These calculated values have been blurred a little, so none is exact.

In the approximate r2SCAN (Ansatz, on a learned potential's structure, coarse mesh) description of the Rh Σ5(210) GB with S_i (site 1) + Si_Rh (tight site), the segregation energy per defect is about -1.1 eV.
What does approximate r2SCAN (Ansatz, on a learned potential's structure, coarse mesh) give for the segregation energy per defect of a Σ9(114) boundary in copper with sulfur replacing the host atom at the tightly packed site? 0.38 eV.
For a Σ3(111) grain boundary in Cu with O in hole 1, in a 2-fold cell, the approximate DFT-r2SCAN segregation energy per defect is -1.0 eV.
In the approximate DFT-r2SCAN description of a 2-fold supercell of the Σ3(112) molybdenum grain boundary with carbon in interstice 2 and sulfur replacing the host atom at the tight site, the segregation energy per defect is -0.50 eV.
For the S-doped W Σ13(510) GB (interstitial position 1, 2-fold cell), the approximate r2SCAN (Ansatz, relaxing) segregation energy per defect is about -3.37 eV.
Approximate DFT-r2SCAN puts the segregation energy per defect for the F-doped Cu Σ5(210) GB (interstitial site 2) at -0.91 eV.
The short answer is that the approximate DFT-r2SCAN segregation energy per defect for the Ru (10-11) grain boundary with B segregated to interstitial sites 1 and 3 is -1.29 eV.
